Rough figures, taken from calculations and perturbed at random

With approximate HSE06 hybrid DFT, we obtain for the fluorine–magnesium complex (F_O–Mg_Hf) in HfO2 (hafnium oxide) (Pca2_1) (remark: the host may rearrange around F_O–Mg_Hf(+1)) an E(+/-) - E_VBM of 1.38 eV.

With approximate HSE06 hybrid DFT, we obtain for interstitial C next to interstitial F in 4H-SiC (P63mc) an E(2-/3-) - E_VBM of 3.07 eV.

Calculations on the titanium–zinc complex (Ti_Al–Zn_Al) in alpha-Al2O3 (R-3c) with approximate HSE06 hybrid DFT yield an E(2+/+) - E_VBM of -0.34 eV.